At the ML-hybrid DFT (HSE06) level, PtCr2O8 in P-3, no. 147 shows a predicted bandgap energy of 2.4 eV.

According to ML-DFT (r2SCAN), As2Te3 in P-31c, no. 163 (temperature: 300) has a lattice contribution to the thermal conductivity at room temperature (directional average, single isotope per element, r2SCAN + BTE) of 1.1 W/m-K.

At the ML-r²SCAN+rVV10 with HSE06 band edges level, the La (111)–NaF (001) interface shows a φBn of 1.9 eV.

At the ML-r²SCAN+rVV10 level, ZrS3 monolayer supported on ZrN (100) shows an unrelaxed separation energy per unit area of 3.0 J m-2.

At the ML-r²SCAN+rVV10 with HSE06 band edges level, the point defect Se_Sb in Zn3Ga12Sb8P4Se3 in R3m, no. 160 (remark: further charges may be stable) shows an E(+/0) - E_VBM of 0.9 eV.

At the ML model of a dielectric-dependent hybrid + SOC level, the β-Al0.75Ga1.25O3/β-Al1.5Ga0.5O3 heterojunction on β-AlGaO3(010) (remark: this method failed a lab check) shows a barrier height for electrons going from the first layer to the second layer of 0.7 eV.

At the ML-DFT (r2SCAN) level, TiZn3In3Ge in P3m1, no. 156 shows a Drude plasma energy ħΩ_p of 4.6 eV.

According to ML-r²SCAN+rVV10, amorphous MgTaOxNy (Mg:Ta = 95:5, O:N = 51:49) (remark: a learned potential made the glass) has a density (d) of 3.2 g/cm³.